Within ML-HSE06 + spin-orbit coupling, the interface of Al0.75Ga0.25As0.5625Sb0.4375 with InAlAs (In content 50%) on a (001) InP substrate (remark: this method failed a lab check) is found to have an electron barrier from the first layer into the second of -0.5 eV.